Surrogate-model predictions

Calculations on the tetragonal scandium phosphate (100)/orthorhombic Sr₂PdO₃(101) interface with ML-predicted r2SCAN+rVV10 yield a work of separation per unit area of 0.7 J m-2.
Calculations on the cubic zirconium nitride (100)/tetragonal Ti₄O₅(100) interface with ML-predicted r2SCAN+rVV10 yield a work of separation per unit area of 1.7 J m-2.